Estimates, from a fitted model

Columns: ML-estimated Debye temperature θ_D [K]; ML-estimated coefficient of thermal conductivity [W/(m K)]; ML-estimated bulk modulus [gigapascals]; ML-estimated melting point T_m [K]; ML-estimated formation enthalpy [eV atom⁻¹]
BaMn4: 242, 3.11, 47, 1298, 0.03
Ba5As3: 174, 0.80, 34, 1554, -1.19
CaV2As2 [I4/mmm, tetragonal]: 308, 4.78, 76, 1841, -0.78
Ni0.61Co0.39: 462, 142, 190, 1672, -0.03
YGa5Ru: 361, 27.0, 100, 1373, -0.52
Ga0.85In0.15P: 412, 20.0, 80, 1495, -0.49
LaGa4Si2Ir: 328, 14.3, 110, 1409, -0.58
La7Ge3 [P63mc]: 199, 1.25, 45, 1508, -0.66
As5O2: 237, 3.09, 26, 768, -0.55
Hf2O0.05Zr0.95NiRh2Al3: 303, 9.8, 160, 1818, -0.87
SrRhO3: 412, 3.72, 170, 1750, -1.90
IrPt4: 251, 45.6, 280, 1883, 0.07
Os0.56Ru0.44: 500, 100, 370, 2799, -0.03
Ti5Sn2Ga0.08Al0.92: 382, 4.35, 120, 1791, -0.48
HfMnSn4: 257, 9.3, 80, 1114, -0.24
Mg2.98Pr0.02Sb2: 226, 1.59, 39, 1266, -0.49
Ca4MgPd3: 243, 58, 49, 1072, -0.61
Bi0.25As0.75: 210, 2.81, 48, 821, -0.03
In0.4Zr0.7Se0.3Te0.6: 234, 4.90, 64, 1614, -1.05
Sn5InBi2: 141, 11.7, 44, 454, -0.05
EuS13: 186, 1.50, 13, 520, -0.35
YAgAs2 [P4/nmm]: 281, 18.3, 80, 1373, -0.82
Fe0.8Co0.2Si: 636, 5.8, 200, 1535, -0.41
SiPd2Te2: 184, 11.5, 60, 1067, -0.44